Learned estimates of DFT results for real and hypothetical materials (not simulated directly).

With ML-r2SCAN+rVV10, we obtain for K3Pb2PaSe6 (C2/m) an estimated VBM–CBM gap of 1.60 eV. Calculations on CaRh5 (Cmmm) with ML-r2SCAN+rVV10 yield an estimated VBM–CBM gap of 0.00 eV. With ML-r²SCAN, we obtain for Sr3Mg2In2Sn4 (P-3m1) an estimated VBM–CBM gap of 0.00 eV. Calculations on KNa3C18F2 (P6/mmm) with ML-r²SCAN yield an estimated VBM–CBM gap of 0.00 eV. Calculations on SbOIBr (P2_1) with ML-r2SCAN+rVV10 yield an estimated VBM–CBM gap of 1.04 eV. With ML-r²SCAN, we obtain for Ca4SnO5 (C2/m) an estimated VBM–CBM gap of 2.18 eV. With ML-r2SCAN+U, we obtain for LiCu2BP2O8(OH)2 (P212121) an estimated VBM–CBM gap of 2.45 eV. Calculations on Sr3BiNiNb3O13 (Pc) with ML-r²SCAN yield an estimated VBM–CBM gap of 2.42 eV.